Properties predicted by machine learning for materials that may not exist

Fe₈₂Hf₁₈ metallic glass
functional: ML-r2SCAN
remark: a learned potential made the glass
mass per unit volume: 9.56 g/cm³

monoclinic Ba₂YSbO₆ (P2₁/c, no. 14)
functional: ML-HSE06
high-frequency dielectric constant ε_∞: 3.79

monoclinic La₅As₂O₁₀Br (C2/m, no. 12)
functional: ML-r2SCAN
m_h*: 5.7 m_0

tetragonal AgGaSiS₄ (I4̄, no. 82), interstitial H atom, in the growth that favours it most
functional: ML-r2SCAN with HSE06 band edges
remark: further charges may be stable
midgap formation energy: 1.65 eV

bilayer PtTe
functional: ML-r2SCAN+rVV10
remark: this method failed a lab check
work of adhesion (W_ad): 0.712 J/m^2

amorphous 84.8HfO₂–10.5SiO₂–4.7Ta₂O₅ (mol%)
functional: ML-r2SCAN+rVV10
remark: a learned potential made the glass
mass per unit volume: 8.64 g/cm³

a-Si₀.₈₉Zr₀.₁₁O₁.₇₉₇N₀.₁₃₅
functional: ML-r2SCAN+rVV10
remark: a learned potential made the glass
E-modulus: 77 GPa

Na2TiSi3B9 (P2)
functional: ML-r2SCAN
high-frequency dielectric constant ε_∞: 9.5